ML-r2SCAN meta-GGA predicts that MgSn5 [C2/m, No. 12] has a formation energy per atom of 0.08 eV atom⁻¹.